tetragonal Co2Ti2GeTe in P-4m2, No. 115; ML-r2SCAN; predicted bandgap energy: 1.1 eV